Approximate values from a learned model for possibly hypothetical materials

## KGdCu2P2 in P-3m1, (10-10) surface plane
ML-r2SCAN results
surface energy σ: 1.04 J m-2

## cubic GeTe (100)/tetragonal WO3 (001) interface
ML-r2SCAN+rVV10 results
remark: this method failed a lab check
separation work: 0.52 J m-2

## junction between CaHfO3 and Ba0.5Sr0.5Zr0.75Sn0.25O3 grown on Ba0.5Ca0.5HfO3(001)
an ML model of a dielectric-dependent hybrid + SOC results
remark: this method failed a lab check
valence band offset ΔEv (positive if lower in Ba0.5Sr0.5Zr0.75Sn0.25O3): 0.13 eV

## Zn7AlOF15 in Pmm2
ML-r2SCAN+rVV10 results
estimated E_gap: 3.05 eV

## ML antimonene/TaC (100) interface
ML-r2SCAN+rVV10 results
Wad (unrelaxed): 0.86 J m-2

## BaSrLaYPd4 in P6_3mc, neutral V_Ba defect, Ba-rich
ML-r2SCAN results
defect formation enthalpy ΔHf: 2.07 eV

## C18H24CuN6O6 in P-1
ML-HSE06 results
high-frequency relative permittivity: 2.72

## Cu6Be3Ga2Si5 in P4/mmm, (112) surface plane
ML-PBEsol results
surface energy σ: 0.93 J m-2

## junction between Ga0.9375In0.0625N and AlN grown on GaN(10−10)
ML-HSE06 + SOC results
remark: this method failed a lab check
conduction band offset ΔEc (positive if lower in In0.0625Ga0.9375N): 1.34 eV

## AlCr2Ga2BO12 in P1
ML-r2SCAN+U results
effective hole mass: 7.4 m0

## CdInAsS in R3m, at 300 K
ML-r2SCAN+rVV10 results
isotopically pure lattice thermal conductivity: 12.8 W/(m·K)

## SrYCuTeS2 in Cmcm
ML-r2SCAN and r2SCAN+rVV10 results
static εr: 13.5